Machine-learning estimates, not calculations

Formula	System	Functional	Remark	Result
silicon	interstitial Ni next to interstitial Si	estimated HSE06	shallow levels aren't counted	transition level for 0/-1 relative to the VBM 1.04 eV
monoclinic HfO2	1NN complex of I on the O sublattice with a single N atom replacing O	estimated HSE06	shallow levels aren't counted	transition level above valence band (+7/+6) 0.17 eV
cubic BN	nearest-neighbour pair of the C_i defect and F substituting for N	estimated HSE06	shallow levels aren't counted	-1/-2 charge-state transition energy above the VBM 5.54 eV
rutile GeO2	complex of the Co_i defect and an empty Ge lattice site at nearest-neighbour separation	ML-HSE06	shallow levels aren't counted	transition level for +2/+1 relative to the VBM 0.48 eV